Predictions of a model fitted to DFT (not calculations):

With ML-r2SCAN+rVV10, we obtain for melt-quenched amorphous Si$_{0.89}$Ca$_{0.11}$ (2.432 g/cm3) (remark: a learned potential made the glass) a Young's modulus of 102 GPa.
Calculations on amorphous Zr55Se33In12 oxide with ML-r2SCAN+rVV10 (remark: a learned potential made the glass) yield a Young's modulus of 85 GPa.
With ML-r2SCAN+rVV10, we obtain for amorphous Sb48Te33S19 (remark: a learned potential made the glass) a Young's modulus of 21.8 GPa.
Calculations on amorphous Fe79Hf8Co13 with ML-r²SCAN (remark: a learned potential made the glass; the modulus is about 15% above a fully relaxed glass's) yield a Young's modulus of 145 GPa.
With ML-r2SCAN+rVV10, we obtain for melt-quenched amorphous Ga$_{0.64}$Ta$_{0.2}$In$_{0.16}$O$_{1.7}$ (remark: a learned potential made the glass) a Young's modulus of 107 GPa.
Calculations on melt-quenched amorphous As$_{0.33}$Si$_{0.25}$Te$_{0.23}$Se$_{0.19}$ with ML-r2SCAN+rVV10 (remark: a learned potential made the glass) yield a Young's modulus of 20.8 GPa.
Calculations on melt-quenched amorphous Pb$_{0.53}$Zr$_{0.47}$O$_{1.47}$ with ML-r2SCAN+rVV10 (remark: a learned potential made the glass) yield a Young's modulus of 54 GPa.
Calculations on amorphous W59Al29Zr12 oxide with ML-r2SCAN+rVV10 (remark: a learned potential made the glass) yield a Young's modulus of 49.0 GPa.
With ML-r2SCAN+rVV10, we obtain for melt-quenched amorphous Ge$_{0.49}$Ga$_{0.32}$In$_{0.19}$O$_{1.75}$ (remark: a learned potential made the glass) a Young's modulus of 86 GPa.
Calculations on melt-quenched amorphous Ta$_{0.58}$Ge$_{0.29}$Al$_{0.13}$O$_{2.23}$ with ML-r2SCAN+rVV10 (remark: a learned potential made the glass) yield a Young's modulus of 82 GPa.
With ML-r2SCAN+rVV10, we obtain for melt-quenched amorphous Se$_{0.39}$Te$_{0.36}$Sn$_{0.16}$Ge$_{0.09}$ (remark: a learned potential made the glass) a Young's modulus of 19.7 GPa.
With ML-r2SCAN+rVV10, we obtain for melt-quenched amorphous Te$_{0.48}$Ge$_{0.33}$Se$_{0.19}$ (remark: a learned potential made the glass) a Young's modulus of 20.6 GPa.